Estimates, from a fitted model

Recall that the ML-estimated volume per atom of NH4ZrOF3 is 9.56 Å³ per atom.
The ML-estimated volume per atom of Dy2S3O12 is 14.29 Å³/atom at ambient temperature.
% ZnNb4Se7O26: ML-estimated volume per atom = 14.54 Å³
The ML-estimated average atomic volume of B0.04Cu0.96Br2 (room temperature) is 27 Å³.